SrTiO3/KNb0.25Ta0.75O3 heterojunction, pseudomorphic on LaScO3(001) by an ML model of a dielectric-dependent hybrid with spin–orbit coupling (remark: this method failed a lab check) -> hole barrier from the first layer into the second 0.3 eV
LiNa2CN2 in P4/nmm by ML-r²SCAN -> mean linear thermal expansion at 300 K 30 ppm/K
Ba3BO3P in P6_3/mmc, antisite P on the O sublattice (P_O), defect formation energy minimized over growth conditions by ML-r2SCAN with HSE06 band edges (remark: further charges may be stable) -> formation energy with Fermi level in mid gap 1.9 eV
PdCr(NH3)4O4 in I41/amd by ML-r2SCAN+rVV10 -> formation energy -0.7 eV per atom
Sn3Co2As in C2/m by ML-HSE -> predicted band gap 0.0 eV
a-Sb0.3Se0.24S0.46 by ML-r2SCAN+rVV10 (remark: a learned potential made the glass) -> formation energy -0.1 eV/atom
CdBeS2 in I-42d by ML-evGW0 -> predicted band gap 4.2 eV
TaTi4C5 (105) in Immm by an ML model of the study of adsorption in HSE06+D4 (starting from r2SCAN's structures) -> adsorption energy of Cl by HSE06+D4 -1.0 eV
Mg3Y6O2N2Se6F2 (1-22) in P-1 by ML-r2SCAN+rVV10 -> ionization potential 5.1 eV
HfTi2O6 in C2/m by ML-r2SCAN+D4 -> mean lattice thermal conductivity with one isotope of each element at 300 K by the Boltzmann equation in r2SCAN 6 W/(m K)
monolayer WSSe (Se side down)/Al (110) interface by ML-r2SCAN+rVV10 with HSE06 band edges (remark: this method failed a lab check) -> electron barrier 0.7 eV
amorphous SiO2–Ir3Ru interface by ML-r²SCAN (remark: a learned potential made the glass; this method failed a lab check) -> effective work function 4.7 eV